ML-DFT (r2SCAN) predicts that Cs7Mg8Ga7SiAs2 [P213] has a bulk modulus K of 23 GPa.